Estimated by a model fitted to DFT

Calculations on CdSe(110) (F4̄3m)/LuPO₄(100) (I4₁/amd) with ML-predicted r²SCAN+rVV10 yield a work of separation W_sep of 0.7 J m⁻². With ML-predicted r²SCAN+rVV10, we obtain for Re(101̄0) (P6₃/mmc)/NbRu(110) (P4/mmm) a work of separation W_sep of 5.4 J m⁻². Calculations on Co₂MnSn(100) (Fm3̄m)/CuAl₂(110) (I4/mcm) with ML-predicted r²SCAN+rVV10 yield a work of separation W_sep of 4 J m⁻². With ML-predicted r²SCAN+rVV10, we obtain for HoTl(111) (Pm3̄m)/NiSi₂(110) (Fm3̄m) a work of separation W_sep of 2.3 J m⁻². With ML-predicted r²SCAN+rVV10, we obtain for Pb(001) on top of rock salt-structured ZrC(001) (remark: this method has passed no lab check, and failed one on pairs that react) a work of separation W_sep of 1 J m⁻². With ML-predicted r²SCAN+rVV10, we obtain for Pd₃S(111) (Cmcm)/Be₂C(111) (Fm3̄m) (remark: this method failed a lab check: work of separation) a work of separation W_sep of 2.3 J m⁻². Calculations on Pt(110) (Fm3̄m)/SrO(100) (Fm3̄m) with ML-predicted r²SCAN+rVV10 (remark: this method failed a lab check: work of separation) yield a work of separation W_sep of 1.4 J m⁻². With ML-predicted r²SCAN+rVV10, we obtain for Ru(0001) on top of Sn-terminated orthorhombic perovskite-structured CaSnO₃(010) (remark: this method failed a lab check: a work of adhesion's change between two substrates) a work of separation W_sep of 2.3 J m⁻². With ML-predicted r²SCAN+rVV10, we obtain for SnSe(010) (Cmcm)/SrMg₂N₂(0001) (P3̄m1) a work of separation W_sep of 0.6 J m⁻². With ML-predicted r²SCAN+rVV10, we obtain for Cd(0001) on top of orthorhombic perovskite-structured LaInO₃(001) (remark: this method failed a lab check: a work of adhesion's change between two substrates) a work of separation W_sep of 0.7 J m⁻². Calculations on CoSi(100) (P2₁3)/SrGa₄(103) (I4/mmm) with ML-predicted r²SCAN+rVV10 yield a work of separation W_sep of 2.3 J m⁻². With ML-predicted r²SCAN+rVV10, we obtain for SiC(110) (F4̄3m)/GdTaO₄(010) (P2/c) a work of separation W_sep of 1.5 J m⁻². Calculations on P6/mmm TiB2(10-11) on P63/mmc ScTe(10-10) with ML-predicted r²SCAN+rVV10 yield a work of separation W_sep of 1.3 J m⁻². With ML-predicted r²SCAN+rVV10, we obtain for TiSi₂(010) (Cmcm)/Ti₃Se₄(101̄0) (P6₃/m) a work of separation W_sep of 2 J m⁻². With ML-predicted r²SCAN+rVV10, we obtain for MoO₂(101̄) (P2₁/c)/La(0001) (P6₃/mmc) a work of separation W_sep of 3 J m⁻². Calculations on F-43m ZnSe(100) on Fm-3m TbN(100) with ML-predicted r²SCAN+rVV10 yield a work of separation W_sep of 1 J m⁻². Calculations on Fm-3m NaH(100) on P-3m1 CaMg2N2(10-11) with ML-predicted r²SCAN+rVV10 yield a work of separation W_sep of 0.9 J m⁻². Calculations on Cu₂CdSnS₄(001) (I4̄2m)/AgCuS(110) (Cmcm) with ML-predicted r²SCAN+rVV10 yield a work of separation W_sep of 0.6 J m⁻². Calculations on Ti₉Se₂(010) (Pbam)/TaTe₄(100) (P4/mcc) with ML-predicted r²SCAN+rVV10 yield a work of separation W_sep of 1.5 J m⁻². With ML-predicted r²SCAN+rVV10, we obtain for Cmce Ga(111) on R-3m RbTmO2(0001) (remark: this method failed a lab check: work of separation) a work of separation W_sep of 0.4 J m⁻². With ML-predicted r²SCAN+rVV10, we obtain for Os(0001) (P6₃/mmc)/BaSnO₃(100) (Pm3̄m) (remark: this method failed a lab check: work of separation) a work of separation W_sep of 2.3 J m⁻². With ML-predicted r²SCAN+rVV10, we obtain for Ag₂F(011̄1) (P3̄m1)/Ar(100) (Fm3̄m) (remark: this method failed a lab check: work of separation) a work of separation W_sep of 0.2 J m⁻². With ML-predicted r²SCAN+rVV10, we obtain for Ir(001) on WSi-ended W5Si3(110) (W5Si3 structure) (remark: this method has passed no lab check, and failed one on pairs that react) a work of separation W_sep of 5.8 J m⁻². With ML-predicted r²SCAN+rVV10, we obtain for CrSBr(001) (Pmmn)/AlPO₄(0001) (P3₁21) a work of separation W_sep of 0.2 J m⁻². Calculations on NbIr(101) (P4/mmm)/Sr₄As₂O(001) (I4/mmm) with ML-predicted r²SCAN+rVV10 (remark: this method failed a lab check: work of separation) yield a work of separation W_sep of 1.8 J m⁻². Calculations on AlB₂(101̄1) (P6/mmm)/ZnTe(100) (F4̄3m) with ML-predicted r²SCAN+rVV10 (remark: this method failed a lab check: work of separation) yield a work of separation W_sep of 0.7 J m⁻². Calculations on LaRh(001) (Cmcm)/YPt₃(110) (Pm3̄m) with ML-predicted r²SCAN+rVV10 yield a work of separation W_sep of 4 J m⁻². With ML-predicted r²SCAN+rVV10, we obtain for P63/mmc Pt2Si3(0001) on Pnma CoB(001) a work of separation W_sep of 3.5 J m⁻². Calculations on Fm-3m Al(110) on Fd-3m LaRu2(100) with ML-predicted r²SCAN+rVV10 yield a work of separation W_sep of 3.8 J m⁻². Calculations on Pm-3m ScPt3(110) on Ccce AuSn4(110) with ML-predicted r²SCAN+rVV10 yield a work of separation W_sep of 3.1 J m⁻². Calculations on Zn(0001) (P6₃/mmc)/NbB(001) (Cmcm) with ML-predicted r²SCAN+rVV10 yield a work of separation W_sep of 3.2 J m⁻². Calculations on Fm-3m Pt(110) on Pnma LaGaO3(001) with ML-predicted r²SCAN+rVV10 (remark: this method failed a lab check: work of separation) yield a work of separation W_sep of 1.9 J m⁻².